1. Fd-3m ScNi2(110) on F-43m ZnSe(110): ML-r2SCAN+rVV10 (remark: this method failed a lab check) ideal work of separation (W_sep) 2.04 J/m2
2. barium chloride (No. 225), at 300 K: ML-r2SCAN+rVV10 k_L (no isotope scattering) 3.7 W/(m·K)